{"formula": "AgNi(SO4)F(100)", "sg": "C2/c, #15", "xc": "ML-r2SCAN+U", "valence band maximum below the vacuum level [eV]": 6.93}
{"formula": "magnesium monoxide", "sg": "P63mc, #186", "case": "interstitial magnesium diffusion, ion charge: 2, path: the easiest", "xc": "ML-r2SCAN on a learned potential's paths", "migration energy barrier [eV]": 0.96}
{"formula": "Ac(SeO4)Cl", "sg": "C2/m, #12", "case": "temperature: 300 K", "xc": "ML-r²SCAN", "isotopically pure κph [W/(m·K)]": 1.24}
{"formula": "Be3FeSi2O8", "sg": "Pmc21, #26", "xc": "ML-r2SCAN+U, with HSE06's ε∞", "ε(0)": 6.7}
{"formula": "CrZr15O32", "sg": "P1", "case": "(1-10) surface", "xc": "ML-r²SCAN", "valence band maximum below the vacuum level [eV]": 5.77}
{"formula": "BaTi3O4F6", "sg": "P21/c, #14", "case": "temperature: 300 K", "xc": "ML-r²SCAN", "isotopically pure κph [W/(m·K)]": 2.32}
{"formula": "amorphous Sn79Ge17In4 oxide", "xc": "ML-r2SCAN with HSE06's shift", "remark": "a learned potential made the glass; this method failed a lab check", "estimated Tauc gap [eV]": 2.33}
{"formula": "MgPd2Bi2(011)", "sg": "Pmmn, #59", "xc": "ML-r²SCAN", "surface energy per unit area [J/m2]": 0.62}
{"formula": "Ti2PdCu", "sg": "Amm2, #38", "xc": "ML-r²SCAN", "G-modulus [GPa]": 44.8}
{"formula": "hexagonal Mo2GaC(0001) on a tetragonal Ga2AsP(112) [zincblende (110)] substrate", "xc": "ML-r2SCAN+rVV10 with HSE06 band edges", "remark": "this method failed a lab check", "barrier height ΦBn [eV]": 0.78}
{"formula": "Ga2Rh4Sn2B", "sg": "I4/mmm, #139", "case": "Ga_Rh–Rh_Ga double antisite, charge: 0", "xc": "ML-r²SCAN", "close anti-site pair energy [eV]": 1.96}
{"formula": "orthorhombic PdSi(011) on a rhombohedral Sb2TeSe2(0001) substrate", "xc": "ML-r2SCAN+rVV10 with HSE06 band edges", "remark": "this method failed a lab check", "barrier height ΦBn [eV]": -0.24}
{"formula": "ordered Mg0.25Zn0.75Se", "sg": "Pmn21, #31", "xc": "ML-r2SCAN+rVV10", "average LTC at room temperature excluding isotope scattering, from r2SCAN Boltzmann transport calculations [W/(m·K)]": 11.9}
{"formula": "Tb5Br3Cl2O5", "sg": "R-3m", "xc": "ML-r²SCAN", "bulk modulus B [GPa]": 30.9}
{"formula": "SrxPb1−xSnO3 (x = 0.5)/KxNa1−xNbO3 (x = 0.5) heterojunction, coherently strained to (001)-oriented KTaO3", "xc": "an ML model of a dielectric-dependent hybrid+SOC", "remark": "this method failed a lab check", "band offset CBM(K0.5Na0.5NbO3) − CBM(Sr0.5Pb0.5SnO3) [eV]": -0.90}
{"formula": "RaRuO3", "sg": "P63/mmc", "case": "(0001) surface", "xc": "ML-r²SCAN", "surface energy per unit area [J/m2]": 1.12}
{"formula": "TiFePd6", "sg": "P4/mmm, #123", "xc": "ML-r²SCAN", "plasma frequency [eV]": 3.22}
{"formula": "amorphous Si0.46Mg0.33La0.21O1.56", "xc": "ML-r²SCAN", "remark": "a learned potential made the glass", "ΔEf [eV/atom]": -3.13}
{"formula": "6H-SiC(0001) contacted by Ga", "xc": "ML-r2SCAN with HSE06 band edges", "remark": "this method failed a lab check", "barrier height ΦBn [eV]": 1.09}
{"formula": "monoclinic Nb2O5(100)/trigonal PtS2(0001)", "xc": "ML-r2SCAN+rVV10 with HSE06 band edges", "band offset VBM(Nb2O5) − VBM(PtS2) [eV]": -2.73}
{"formula": "Al0.0625Ga0.9375As0.5Sb0.5/AlxGa1−xAs (x = 0.8125) heterojunction, coherently strained to (110)-oriented GaAs", "xc": "ML-HSE06+SOC", "remark": "this method failed a lab check", "band offset VBM(Al0.0625Ga0.9375As0.5Sb0.5) − VBM(Al0.8125Ga0.1875As) [eV]": 1.13}
{"formula": "SnAl4S7", "sg": "Pmn21, #31", "xc": "ML-r²SCAN", "average LTC at room temperature excluding isotope scattering, from r2SCAN Boltzmann transport calculations [W/(m·K)]": 2.75}
{"formula": "Mg3Ga2O6", "sg": "Pmma", "xc": "ML-r²SCAN", "formation energy from the elements [eV/atom]": -2.56}
{"formula": "SrLa2ZnCuRuO10", "sg": "R-3, #148", "case": "temperature: 300 K", "xc": "ML-r2SCAN+U", "isotopically pure κph [W/(m·K)]": 1.79}